- amorphous Hf75Ga13Te12 oxide: ML-r2SCAN+rVV10 (remark: a learned potential made the glass) density (d) 8.39 g/cm^3
- (10$\bar{1}$0) hexagonal ScLa$_{2}$N$_{3}$ surface (#191), from the bulk band edges: ML-r2SCAN IP 2.63 eV
- La2Hf2O7 (Fd-3m), (110) surface: ML-r2SCAN surface energy γ 1.45 J/m²
- AlN(0001) covered by SrSi: ML-r2SCAN with HSE06 band edges (remark: this method failed a lab check) barrier height Φ$_{Bn}$ 1.55 eV
- amorphous Si25Ge15S60: ML-r2SCAN+rVV10 (remark: a learned potential made the glass) formation energy per atom (E$_{form}$) -0.47 eV per atom
- RbLuO$_{2}$(0001) covered by V$_{3}$B$_{4}$(110): ML-r2SCAN+rVV10 with HSE06 band edges (remark: this method failed a lab check) barrier height Φ$_{Bn}$ 4.33 eV
- tetragonal Ga(SO$_{4}$)F (#135), T/K = 300: ML-r2SCAN isotopically pure κ$_{ph}$ 4.0 W/(m·K)
- PbTh2O2 (P-3m1), (01-12) surface: ML-r2SCAN work function Φ 3.11 eV